Estimated by a model fitted to DFT

A La-for-Ga substitution neighboring a Hf-for-Ga substitution (La_Ga–Hf_Ga) in monoclinic InGaZnO4 (indium gallium zinc oxide) in P2/m (ordered arrangement of the alloy atoms) was studied in ML-estimated HSE06 hybrid DFT, where its binding energy E_b for neutral defects (positive = bound) equals 0.2 eV.

H in an interstitial position neighboring a Ga-for-Zn substitution (H_i–Ga_Zn) in zinc-blende ZnSe in F-43m was studied in ML-predicted HSE06 hybrid DFT, where its binding energy E_b for neutral defects (positive = bound) equals 2.15 eV.

Within ML-estimated HSE06 hybrid DFT, F in an interstitial position neighboring a Re-for-Ga substitution (F_i–Re_Ga) in alpha-gallium mononitride is found to have a binding energy E_b for Re_Ga (q = +2) + F_i (q = -1) ⇌ (Re_Ga–F_i) (q = +1) (positive = bound) of 1.25 eV.

Na in an interstitial position neighboring a Sc-for-Si substitution (Na_i–Sc_Si) in alpha-quartz silicon(IV) oxide was studied in estimated HSE06 hybrid DFT, where its binding energy E_b for E_F at the VBM (positive = bound) equals 0.29 eV.

Within ML-estimated HSE06 hybrid DFT, Ag on Al's site next to Sc on Al's site in wurtzite AlN in P63mc is found to have a binding energy E_b for Ag_Al (q = +1) + Sc_Al (q = 0) ⇌ (Ag_Al–Sc_Al) (q = +1) (positive = bound) of 0.05 eV.

Be on Sn's site next to In on Sn's site in rutile SnO2 in P42/mnm was studied in surrogate HSE06 hybrid DFT, where its binding energy E_b for Be_Sn (q = 0) + In_Sn (q = -1) ⇌ (Be_Sn–In_Sn) (q = -1) (positive = bound) equals 0.59 eV.

Ba on Si's site next to S on O's site in Si2N2O in Cmc21 was studied in estimated HSE06 hybrid DFT, where its binding energy E_b for Ba_Si (q = 0) + S_O (q = 0) ⇌ (Ba_Si–S_O) (q = 0) (positive = bound) equals 2.26 eV.

Within estimated HSE06 hybrid DFT, Ga on Al's site next to Ti on Al's site in θ-Al2O3 in C2/m is found to have a binding energy E_b for E_F at midgap (positive = bound) of 0 eV.

Within estimated HSE06 hybrid DFT, a La-for-Ge substitution neighboring a F-for-O substitution (La_Ge–F_O) in argutite (germanium(IV) oxide) is found to have a binding energy E_b for F_O (q = +1) + La_Ge (q = 0) ⇌ (F_O–La_Ge) (q = +1) (positive = bound) of 0.75 eV.

Within estimated HSE06 hybrid DFT, H in an interstitial position neighboring Be in an interstitial position (H_i–Be_i) in tungstenite (tungsten(IV) sulfide) in P6_3/mmc is found to have a binding energy E_b for E_F at midgap (positive = bound) of 1.59 eV.

A Br-for-Si substitution neighboring a B-for-Si substitution (Br_Si–B_Si) in 4H-carborundum was studied in ML-estimated HSE06 hybrid DFT, where its binding energy E_b for neutral defects (positive = bound) equals 2.75 eV.

Cu in an interstitial position neighboring a Si-for-Ga substitution (Cu_i–Si_Ga) in beta-gallium sesquioxide was studied in ML-estimated HSE06 hybrid DFT, where its binding energy E_b for Si_Ga (q = +1) + Cu_i (q = +1) ⇌ (Si_Ga–Cu_i) (q = +2) (positive = bound) equals -0.27 eV.

A Ta-for-Mo substitution neighboring a Ga-for-S substitution (Ta_Mo–Ga_S) in 2H-moly disulfide was studied in ML-HSE06 hybrid DFT, where its binding energy E_b for E_F at midgap (positive = bound) equals 0.08 eV.

Cl on O's site next to Sb on Be's site in wurtzite BeO in P63mc was studied in ML-predicted HSE06 hybrid DFT, where its binding energy E_b for Cl_O (q = +1) + Sb_Be (q = -1) ⇌ (Cl_O–Sb_Be) (q = 0) (positive = bound) equals 1.89 eV.

Within estimated HSE06 hybrid DFT, Nb on Ga's site next to a vacancy of Ga in zinc-blende GaAs in F-43m is found to have a binding energy E_b for Nb_Ga (q = +2) + V_Ga (q = -1) ⇌ (Nb_Ga–V_Ga) (q = +1) (positive = bound) of 0.93 eV.

Substitutional Si neighboring substitutional Au (Si_Ge–Au_Ge) in diamond-cubic germanium was studied in ML-predicted HSE06 hybrid DFT, where its binding energy E_b for neutral defects (positive = bound) equals -0.03 eV.

Within ML-predicted HSE06 hybrid DFT, Cu in an interstitial position neighboring a Ta-for-Zr substitution (Cu_i–Ta_Zr) in monoclinic zirconium(IV) oxide in P2_1/c is found to have a binding energy E_b for Ta_Zr (q = 0) + Cu_i (q = +1) ⇌ (Ta_Zr–Cu_i) (q = +1) (positive = bound) of 0.29 eV.

Li in an interstitial position neighboring Cr in an interstitial position (Li_i–Cr_i) in 2H-tungsten(IV) selenide was studied in ML-estimated HSE06 hybrid DFT, where its binding energy E_b for E_F at the VBM (positive = bound) equals -0.62 eV.

Interstitial K next to interstitial Mn in bixbyite In2O3 in Ia-3 was studied in ML-HSE06 hybrid DFT, where its binding energy E_b for K_i (q = +1) + Mn_i (q = +2) ⇌ (K_i–Mn_i) (q = +3) (positive = bound) equals -0.55 eV.

Within ML-estimated HSE06 hybrid DFT, Mg on Hf's site next to P on Si's site in HfSiO4 in I41/amd is found to have a binding energy E_b for Mg_Hf (q = -2) + P_Si (q = -3) ⇌ (Mg_Hf–P_Si) (q = -5) (positive = bound) of -1.4 eV.

Na in an interstitial position neighboring substitutional Te (Na_i–Te_Si) in diamond cubic elemental silicon was studied in ML-HSE06 hybrid DFT, where its binding energy E_b for E_F at the VBM (positive = bound) equals -0.74 eV.

An O interstitial neighboring a S-for-O substitution (O_i–S_O) in romarchite (tin(II) oxide) was studied in estimated HSE06 hybrid DFT, where its binding energy E_b for S_O (q = 0) + O_i (q = 0) + h⁺ ⇌ (S_O–O_i) (q = +1) (positive = bound) equals 0.4 eV.

An I-for-O substitution neighboring a B-for-Ti substitution (I_O–B_Ti) in rutile titanium(IV) oxide in P4_2/mnm was studied in ML-estimated HSE06 hybrid DFT, where its binding energy E_b for neutral defects (positive = bound) equals 3.99 eV.

Within ML-estimated HSE06 hybrid DFT, a Mg-for-Zr substitution neighboring a Ca-for-Hf substitution (Mg_Zr–Ca_Hf) in monoclinic HfZrO4 (hafnium zirconate) in Pc (ordered arrangement of the alloy atoms) is found to have a binding energy E_b for E_F at midgap (positive = bound) of -0.54 eV.